Estimates for ideal, clean interfaces

Formula, Theory, Work of separation [J/m2]
RbIO3 (11-20) (R3m) grown on PbSe (100) (Fm-3m), ML-estimated r2SCAN+rVV10, 0.42
P4/mmm CoPt(001) on I4/mmm In(001), ML-estimated r2SCAN+rVV10, 2.8